compound	symmetry	functional	plasma frequency [eV]
rhombohedral CrCu2RhS7Ti	R-3m	ML-r²SCAN	1.66
Co4PtRhW2	P-31m	ML-r²SCAN	2.89
SrNi$_2$Al$_5$	Immm	ML-r²SCAN	4.84
Ba5Sr5Si6Bi2	P63/mcm	ML-r²SCAN	0.63
Pm4TlSiHgTe5	R-3m	ML-r²SCAN+rVV10	1.84
Ta$_4$Pt$_5$In	Pmm2	ML-r²SCAN	4.39
Li2AuTl	F4132	ML-r²SCAN	6.11
InGa$_2$Al	I$\bar{4}$2m	ML-r²SCAN	7.44
In$_4$CuNi$_{10}$Pt$_5$	P4/mmm	ML-r²SCAN	4.07
Ca$_2$Ni$_4$InGa$_3$	P4/mmm	ML-r²SCAN	4.71
Ag$_{12}$In$_{17}$	I$\bar{4}$3m	ML-r²SCAN	4.56
Sr$_{16}$Ag$_4$AsRh$_3$	P4/nmm	ML-r²SCAN	1.79